Zn15Pb2Ge13Bi2As32 (space group P-4) by ML-HSE06 -> predicted band-gap energy 0.28 eV
Y3Sc2Ta15Si15 (space group P6222) by ML-r²SCAN -> E_form -0.70 eV/atom
Zn2GeO4 (space group I-42d) by ML-r2SCANh (remark: without LO-TO splitting) -> highest phonon wavenumber at q = 0 (without LO–TO splitting) 790 cm^-1
Si2N3H (space group Cmc21) by ML-r²SCAN -> predicted band-gap energy 5.74 eV
Hf(0001)/MoO2(010) interface by ML-r2SCAN+rVV10 (remark: this method failed a lab check) -> work of separation (WoS) 4.21 J m-2
Pd2O (space group Pn-3m) by ML-r²SCAN (remark: without LO-TO splitting) -> highest phonon wavenumber at q = 0 (without LO–TO splitting) 525 cm^-1
monolayer SnS/Pb(111) by ML-r2SCAN+rVV10 -> unrelaxed work of adhesion 0.47 J m-2
Al0.5625Ga0.4375P0.25Sb0.75/InAs heterostructure, (001) orientation, at the in-plane lattice constant of In0.5625Al0.4375P by ML-HSE06 + spin-orbit coupling (remark: this method failed a lab check) -> valence-band offset (Al0.5625Ga0.4375P0.25Sb0.75 minus InAs) 0.26 eV